About these data: all values are estimated by a machine-learned model of the named method and are neither calculated nor measured. Some random noise has been added.

The neutral-pair binding energy (positive when the pair is more stable than its separate neutral parts) that surrogate HSE06 assigns to the 1NN complex of N occupying one Mo site with one Nb atom in place of a host Te atom in monolayer MoTe2 is 3.1 eV.
For a system consisting of a defect pair in cubic BN with an empty B lattice site next to the Cl_N substitutional defect, the surrogate HSE06 pair dissociation energy (energy needed to split the neutral pair into isolated neutral defects) is 8.7 eV.
Using surrogate r2SCAN, we find that the work of separation (relaxed, with the impurity staying on whichever surface gives the lower energy) for the interface between Ni(111) and polar orthorhombic hafnia-type ZrO2(100) containing N at a dose of 6.5e14 cm^-2 (remark: not checked against measurements) is about 0.68 J/m2.
The surrogate r2SCAN bulk-to-interface transfer energy (dopant energy at the best interface site minus that in the semiconductor) for the Sr/Si(110) heterointerface hosting Zn at a site normally held by Si (remark: an idealized interface) is -1.6 eV.
The predicted work of separation (relaxed separated slabs minus the joined interface, per unit area, with the impurity on its preferred side) for a film of Fe(110) on Sn-ended 211 MAX-type Zr2SnC(0001) with 1.2e15 atoms/cm² of O at the interface (remark: this method has passed no lab check, and failed one on pairs that react), using surrogate r2SCAN+rVV10, is 0.6 J/m2.
What does surrogate r2SCAN give for the segregation energy per dopant atom of a single B interstitial at the junction of Ti5Si3 and SiGe(001) (remark: an idealized interface)? -5.27 eV.
When interstitial Ru with an interstitial W atom as its nearest neighbour in InGaAs2 is treated with surrogate HSE06, the neutral-pair binding energy is about 2.00 eV.
Modelling a defect pair in monolayer WS2 with one B atom in place of a host W atom next to the Ru adatom with surrogate HSE06, one finds that the neutral-pair binding energy (positive when the pair is more stable than its separate neutral parts) is 4.8 eV.
[surrogate HSE06] The pairwise binding energy for Si2N2O containing a single Zn interstitial and substitutional Ag on the Si site as nearest neighbours (remark: all defects neutral) is 7.1 eV.
For the pair stabilization energy (energy saved by combining two neutral defects into a neutral complex) for a single Zn atom replacing Si paired with the Cu interstitial at nearest-neighbour distance in 3C-SiC, the surrogate HSE06 value is 2.6 eV.
Here the relaxed adhesion energy (work per area to split the interface, minimized over which surface keeps the impurity) for the Co(0001)/Ti-ended Ti5Si3(0001) (Mn5Si3 structure) boundary decorated with 1.3e15 Cl atoms per square centimetre (remark: not checked against measurements) is given by surrogate r2SCAN as 0.9 J/m².
The surrogate HSE06 result for the pair binding strength (energy by which the neutral pair lies below its separate neutral constituents) of one Nb atom in place of a host Zn atom adjacent to one Cl atom in an interstitial position in zinc-blende ZnTe is 3.0 eV.
